Properties predicted by machine learning.

ML-r²SCAN with HSE06 band edges predicts that O vacancy in RbK(O2)2 (space group C2/m) (in the growth that favours it most) (remark: further charges may be stable) has a formation energy ΔEf with the Fermi level at the center of the bandgap of 0.49 eV.
ML-r²SCAN predicts that NaLi2F3 (space group Pna21) (remark: without LO-TO splitting) has a top zone-centre optical mode of 593 1/cm.
ML-r²SCAN with hybrid band edges predicts that an a-Ba0.6Ta0.4O1.6/Si gate stack (remark: a learned potential made the glass; this method failed a lab check) has an electron barrier height of 1.39 eV.
ML-r²SCAN, quasi-harmonic to first order predicts that Ba2RuH6 (space group Fm-3m) has an αV/3 at room temperature (r2SCAN) of 17.5 ppm/K.
ML-r²SCAN+rVV10 with HSE06 band edges gives the As_{Te} defect in ScSiTe3 (space group P-31m) (remark: further charges may be stable) a (0/-1) charge transition level above the VBM of 0.18 eV.
ML-r²SCAN+rVV10 predicts that P4/mbm Nb3B2(100) on I-42m Cu2CdSnS4(001) (remark: this method failed a lab check) has a separation work of 3.22 J/m^2.
ML-DD-RSH-CAM predicts that the Al_{Pt} defect in RbPtF5 (space group Cmce) (remark: further charges may be stable) has a (0/-1) charge transition level above the VBM of 3.33 eV.
ML-HSE06 + SOC gives In0.625Al0.375As/Al0.75Ga0.25As0.0625Sb0.9375 on Ge(110) (remark: this method failed a lab check) a conduction band offset Ec(Al0.75Ga0.25As0.0625Sb0.9375) − Ec(In0.625Al0.375As) of 0.07 eV.
ML-r²SCAN+rVV10 with HSE06 band edges predicts that the cubic RuGe (100)/orthorhombic Rb2P3 (011) interface has a valence band offset Ev(RuGe) − Ev(Rb2P3) of 0.18 eV.
ML-r²SCAN+rVV10 gives the hexagonal Pd2Si (10-10)/orthorhombic PtO2 (010) interface (remark: this method failed a lab check) a separation work of 3.30 J/m^2.
ML-r²SCAN predicts that the V_{Si}⁰ defect in Mn3Al2Si4 (space group Cmcm) (in the silicon-rich limit) has a defect formation enthalpy ΔHf of 1.54 eV.
ML-r²SCAN+rVV10 gives BaSr2Al2As4 (space group C2/m) an effective hole mass of 0.56 m₀.
ML-r²SCAN gives Sr3Ca deposited on a-Al2O3, interfacial oxygen 4.5 nm⁻² (remark: a learned potential made the glass; this method failed a lab check) an effective metal work function of 3.18 eV.
ML-HSE06 gives the C_{O} defect in FeTiB2O6 (space group P-1) (remark: further charges may be stable) a (+1/0) charge transition level above the VBM of 0.98 eV.
ML-r²SCAN+rVV10 with HSE06 band edges predicts that the cubic AlP (100)/γ-Bi2MoO6 (100) interface, lattice match 2 has a valence band offset Ev(AlP) − Ev(Bi2MoO6) of 1.93 eV.
ML-r²SCAN predicts that MnRh2AlGe2 (space group P-3m1) has a formation enthalpy of -0.49 eV atom⁻¹.
ML-r²SCAN gives Pb2MgIrNi6 (space group C2/m) a predicted energy gap of 0.00 eV.
ML-HSE06 gives NH4HPO3F (space group P-1) an optical dielectric constant of 2.20.
ML-r²SCAN gives Mn3Cr3SiAs4 (space group Cm) a predicted energy gap of 0.00 eV.
ML-r²SCAN gives Ba4Sr6Sc20Hg25 (space group P-3m1) a formation enthalpy of -0.47 eV atom⁻¹.
ML-r²SCAN+rVV10 with HSE06 band edges gives the Cl_{Se} defect in SnAsSe (space group Pnna) (remark: further charges may be stable) a (0/-1) charge transition level above the VBM of 1.43 eV.
ML-r²SCAN+rVV10 predicts that the (101) surface of Cs11Tl2Sn2P4Cl9 (space group I4/mcm) has a VBM depth below vacuum of 3.10 eV.
ML-r²SCAN gives amorphous SiO2/HfO2 with a mixed-oxide dipole layer (75% Gd, 25% Y) (remark: a learned potential made the glass; this method failed a lab check; the HfO2 is largely crystalline) a ΔVt of -0.439 V.
ML-r²SCAN predicts that NaRuO3 (space group Pnma) has a r2SCAN electronic dielectric constant of 14.5.